# Approximate values from a learned model (not simulated directly)

We ran ML-r2SCAN+U on Ni₂Mn₃O₈ (space group Pmn2₁) (calculated at 300 K) and found that its isotopically pure lattice thermal conductivity is 22.8 W/m-K.
When RbMnIO6 (space group P312) is calculated with ML-DFT (r2SCAN), the average lattice thermal conductivity κ_L at 300 K without isotope scattering (Boltzmann transport equation, r2SCAN) is 6.3 W/m-K.
We ran ML-r2SCAN+rVV10 on Sc₂TeSe₂ (space group Fddd) (calculated at 300 K) and found that its isotopically pure lattice thermal conductivity is 4.2 W/m-K.
We ran ML-DFT (r2SCAN) on Sr₂CuO₂S (space group P4/mmm) (calculated at 300 K) and found that its isotopically pure lattice thermal conductivity is 6.2 W/m-K.